A fitted model's guesses for real and hypothetical materials.

When Cd3F2S2 (I213) is calculated with ML-r2SCAN, the E_g (r2SCAN, no SOC) is 2.1 eV.
We ran ML-PBEsol on Cr7FeSb6Te2Ti2 (P-1) and found that its maximum local magnetic moment is 2.0 Bohr magnetons.
We ran ML-HSE06 + spin-orbit coupling on the SiGe (Ge content 50%)/SiGe (Ge content 46.875%) heterojunction, pseudomorphic on InAs0.75P0.25(110) and found that its estimated E_g(Si0.5Ge0.5) is 0.21 eV.
When Pb3Zn3P2SeO14 (P321) is calculated with ML-r2SCAN, the E_g (r2SCAN, no SOC) is 3.4 eV.
We ran ML-r2SCAN on O9Si3Y2 (P63/m) and found that its E_g (r2SCAN, no SOC) is 5.6 eV.
When Al3Pd4PtSr2 (P-4m2) is calculated with ML-r2SCAN, the interband part of Im ε(ω) at a photon energy of 2 eV is 12.
We ran ML-r²SCAN+rVV10 and r²SCAN on AsBrHg3S4 (P63mc) and found that its magnitude of d_h is 8.5 pC/N.
We ran ML-r2SCAN on TiMnFe4Si10 (P4/mnc) and found that its average phonon frequency ⟨ω⟩ is 300 cm-1.